ML estimates for known or invented materials (not calculations)

We ran ML-r²SCAN+rVV10 on VHPo2 (R3m) and found that its energy offset between the first and second valence bands is 0.096 eV.

We ran ML-DD-r²SCANH on cobalt mononitride (F-43m, no. 216) and found that its energy by which the lowest direct gap exceeds the band gap with the DD-r2SCANH functional is 0.292 eV.